Surrogate-model predictions

Crystal	Method	Work of separation per unit area [J/m2]
P43212 Cu2S(101) on I4/mmm Sr3Ti2O7(001)	surrogate r2SCAN+rVV10	0.76
Pm$\bar{3}$m CsAu(110)/Fm$\bar{3}$m SrS(100) interface	surrogate r2SCAN+rVV10	0.39